Estimates for ideal, clean interfaces

crystal & theory & remark & interfacial work of separation [J m-2] \\
\hline
Ru(0001) on LaGaO3(010) (orthorhombic perovskite structure) & surrogate r2SCAN+rVV10 & this method failed a lab check: a work of adhesion's change between two substrates & 2.2 \\
Pbam Ru5Si3(010) on P-3m1 Ni2In3(01-11) & surrogate r2SCAN+rVV10 & - & 2.9 \\